Estimated by a model fitted to DFT

Compound  Method  Remark  Result
Fm-3m LuS(100) on Pbca PdS2(001)  estimated r2SCAN+rVV10  this method failed a lab check: work of separation  work of interfacial separation 1.78 J/m2
hexagonal Ti2InN(0001)/tetragonal WSi2(101) junction  estimated r2SCAN+rVV10  -  work of interfacial separation 4.43 J/m2
P6222 TaGe2(10-10) on Cmcm YGe3(010)  estimated r2SCAN+rVV10  -  work of interfacial separation 2.54 J/m2
TiSi2(001) [Fddd]/MAX-phase Ti2GaN(0001) junction  estimated r2SCAN+rVV10  -  work of interfacial separation 4.44 J/m2
orthorhombic PdF4(100)/monoclinic As2Te3(100) junction  estimated r2SCAN+rVV10  -  work of interfacial separation 1.12 J/m2
trigonal TiS2(0001)/rhombohedral IrF3(0001) junction  estimated r2SCAN+rVV10  -  work of interfacial separation 1.06 J/m2
cubic Ir(111)/tetragonal Ca4Sb2O(001) junction  estimated r2SCAN+rVV10  this method failed a lab check: work of separation  work of interfacial separation 2.09 J/m2
α-Co2Si(100)/tetragonal WB(001) junction  estimated r2SCAN+rVV10  -  work of interfacial separation 5.3 J/m2
monoclinic MoO2(100)/hexagonal MoS2(0001) junction  estimated r2SCAN+rVV10  this method failed a lab check: work of separation  work of interfacial separation 0.57 J/m2
Ag(001)/W5Si3(101) stack  estimated r2SCAN+rVV10  this method has passed no lab check, and failed one on pairs that react  work of separation (WoS) 2.5 J/m2
In(101)/MgTiO3(10−14) stack  estimated r2SCAN+rVV10  this method failed a lab check: a work of adhesion's change between two substrates  work of separation (WoS) 0.47 J/m2
Fe(110)/Mg-ended KMgF3(001) stack  estimated r2SCAN+rVV10  this method failed a lab check: a work of adhesion's change between two substrates  work of separation (WoS) 0.59 J/m2